# Estimates from a network trained on simulations for materials that may not exist (not calculations)

ML-r2SCAN+U predicts that FeScBi2O6 [Immm, no. 71] has an estimated min. direct gap of 2.43 eV.